Q: What does ML-r²SCAN give for the (0001) surface of Li2YAu3 (P63/mmc)?
A: The surface formation energy is 0.83 J m⁻².